| crystal | symmetry | theory | r2SCAN band gap with spin-orbit coupling [eV] |
|---|---|---|---|
| C6H6IO | Pnma | ML-r2SCAN + SOC | 2.68 |
| Na5AtBr4 | C2/m | ML-r2SCAN + SOC | 3.17 |
| orthorhombic Zr<sub>6</sub>CrH<sub>6</sub>O<sub>11</sub>F<sub>16</sub> | Fdd2 | ML-r2SCAN + SOC | 2.02 |
| LaLiS2 | Pnma | ML-r2SCAN + SOC | 2.43 |
| Mn14RuWSe7O46 | P21212 | ML-r2SCAN + SOC | 0.55 |
| UAl2Si3Se2O6 | Cc | ML-r2SCAN + SOC | 0.50 |
| monoclinic Ba<sub>6</sub>Sc<sub>2</sub>Ga<sub>4</sub>O<sub>15</sub> | P2/c | ML-r2SCAN + SOC | 4.18 |
| Bi2GeS4 | Pnma | ML-r2SCAN + SOC | 0.69 |
| PbSn4Se5 | Immm | ML-r2SCAN + SOC | 0.00 |
| LaGd4Zn5AsO11 | R-3m | ML-r2SCAN + SOC | 1.23 |
| trigonal Ba<sub>2</sub>Si<sub>4</sub>P<sub>2</sub>WN<sub>2</sub>O<sub>15</sub> | P3<sub>2</sub>21 | ML-r2SCAN + SOC | 3.22 |
| monoclinic Ag<sub>2</sub>CS<sub>3</sub> | P2<sub>1</sub>/m | ML-r2SCAN + SOC | 1.22 |